Machine-learning estimates for real and hypothetical materials

When the SrBr<sub>2</sub>O<sub>4</sub> bilayer is calculated with ML-r2SCAN+rVV10 (remark: this method failed a lab check), the work of adhesion (W<sub>ad</sub>) is 0.370 J/m2.